Machine-learning estimates, not calculations

Q: What does ML-predicted HSE06 give for Cu on Al's site next to Ti on Al's site in α-Al2O3?
A: The charge-conserving binding energy for Cu_Al(-2) + Ti_Al(+1) → Cu_Al–Ti_Al(-1) is 1.47 eV.